However they are worded, all statements below give machine-learned estimates of the named method's results, not calculations or measurements. Some random noise has been added.

Note that the surrogate r2SCAN meta-GGA separation energy per unit area (after relaxation, impurity kept on the side that minimizes the energy) for Cu(111) deposited over 3.2 atoms of Cr per square nanometre on SrF₂(110) (fluorite structure) (remark: not checked against measurements) is 1.0 J m-2.
Density functional theory with surrogate r2SCAN meta-GGA puts the relaxed adhesion energy (work per area to split the interface, minimized over which surface keeps the impurity) for TiN(001) on TaN(101̄0) (tungsten carbide structure) with S at 0.40 monolayer coverage between them (remark: not checked against measurements) at 0.2 J m-2.
In the surrogate HSE06 hybrid DFT description of a complex of a La-for-Ga substitution and a Si-for-O substitution (La_Ga–Si_O) in indium gallium zinc oxide (InGaZnO4) (P2/m, monoclinic, an ordered alloy), the complex binding energy (energy released on pairing) for neutral pair from neutral constituents is about 0.9 eV.
As for Mo on Ge's site next to interstitial B in diamond-cubic Ge (Fd-3m), the E_bind for neutral pair from neutral constituents (positive if bound) with surrogate HSE06 hybrid DFT comes out at 2.39 eV.
In surrogate r²SCAN+rVV10, the work of separation after relaxation associated with Mo(110) in contact with Pd₂Si(101̄1) (Fe2P structure) across an interface containing O at 14.1 atoms per nm² (remark: this method has passed no lab check, and failed one on pairs that react) is 0.8 J m-2.
Estimated best-site segregation energy (interface minus semiconductor interior) for B at an interstitial site at the boundary between SiGe(110) and a film of Ir₂Si (remark: an idealized interface) (surrogate r2SCAN meta-GGA): about -1.66 eV.
The surrogate HSE06 hybrid DFT prediction for the binding energy (positive if they attract) (between neutral defects) of the Fe–N complex (Fe_i–N_i) in rutile (TiO2) is 3.5 eV.
If you need the E<sub>b</sub> (neutral defects, positive = bound) for interstitial Fe next to interstitial Zr in HfO2 (Pca21), surrogate HSE06 hybrid DFT gives 0.7 eV.
Method: surrogate HSE06 hybrid DFT; property: E_b for neutral defects (positive if bound); structure: the Ruᵢ-F(O) complex in C-type scandium oxide; value: 0.1 eV.
Note on a substitutional Ag atom next to Mo at an interstitial site in Si (silicon): binding energy E_b (neutral defects, > 0 is attractive) with surrogate HSE06 hybrid DFT is about 1.9 eV.
If you need the segregation energy (energy change on moving the dopant from inside the semiconductor to its most stable interface site) for a single Sn atom replacing Si where Cu (fcc) meets Si(110) (remark: an idealized interface), surrogate r2SCAN meta-GGA gives -0.2 eV.
The surrogate HSE06 hybrid DFT result for the binding energy of the complex (positive means attraction) for neutral defects of a vacancy of B next to Ba on B's site in h-BN (P63/mmc) is 3.60 eV.
The surrogate HSE06 hybrid DFT number for the pairing energy (neutral defects, energy cost of separating the pair) of Ga on Si's site next to interstitial S in diamond cubic Si (Fd-3m) is 0.5 eV.
The table lists the surrogate r²SCAN+rVV10 work of separation after relaxation for an interface holding a sheet density of 1.4e15 Zr atoms per cm² between Fe(110) and BaO-ended BaSnO₃(001) (cubic perovskite structure) (remark: this method failed a lab check: a work of adhesion's change between two substrates) as 1.62 J m-2.
With the surrogate r2SCAN meta-GGA functional, the segregation energy (negative when the best interface site is more stable than a site inside the semiconductor) for the Gd₃Si₅/SiGe(110) interface with an extra Zn atom between lattice sites (remark: an idealized interface) works out to -2.64 eV.
Our surrogate r2SCAN meta-GGA estimate of the segregation energy per dopant atom for Be at a site normally held by Ge placed at the HfGe-on-Ge(110) interface (remark: an idealized interface) is -0.86 eV.
If you need the total binding energy (energy released on assembling the neutral cluster from isolated neutral defects) for a monovacancy with one Sn and two Ge substituted in its first shell in Si, surrogate HSE06 hybrid DFT gives 2.55 eV.
